AlSnSbS [C2/m] / ML-r²SCAN+rVV10 / cohesive energy with spin-orbit coupling 3.65 eV/atom
Sc3P2S [R3m] / ML-r2SCAN / cohesive energy with spin-orbit coupling 5.53 eV/atom
Li3Au [Fm-3m] / ML-r2SCAN / cohesive energy with spin-orbit coupling 2.50 eV/atom
Sr2Au7Sc2 [R-3m] / ML-r2SCAN / cohesive energy with spin-orbit coupling 4.08 eV/atom
Nb12Mg3Sn [Pmmm] / ML-r2SCAN / cohesive energy with spin-orbit coupling 5.24 eV/atom
Ba8PtGe2In [P2/m] / ML-r2SCAN / cohesive energy with spin-orbit coupling 3.12 eV/atom
LiAc(SeO4)2 [P-3m1] / ML-r2SCAN / cohesive energy with spin-orbit coupling 4.36 eV/atom
ZrTi2Si [Cmcm] / ML-r2SCAN / cohesive energy with spin-orbit coupling 5.49 eV/atom
SrLa5Pb6 [C2/m] / ML-r²SCAN+rVV10 / cohesive energy with spin-orbit coupling 3.83 eV/atom
Hf5ScZn4Pd4 [P3m1] / ML-r2SCAN / cohesive energy with spin-orbit coupling 4.54 eV/atom
La2AuPd6B [R-3m] / ML-r2SCAN / cohesive energy with spin-orbit coupling 4.92 eV/atom
Bi3AsTe3Cu3 [R3m] / ML-r²SCAN+rVV10 / cohesive energy with spin-orbit coupling 2.79 eV/atom
Cs2AgSbBr6 [Fm-3m] / ML-r²SCAN+rVV10 / cohesive energy with spin-orbit coupling 2.81 eV/atom
Ba2ZnTaO6 [P21/c] / ML-r2SCAN / cohesive energy with spin-orbit coupling 5.69 eV/atom
La2Ir3Zn6 [P-62m] / ML-r2SCAN / cohesive energy with spin-orbit coupling 3.69 eV/atom
Pb4AsSe5 [C2/m] / ML-r²SCAN+rVV10 / cohesive energy with spin-orbit coupling 2.76 eV/atom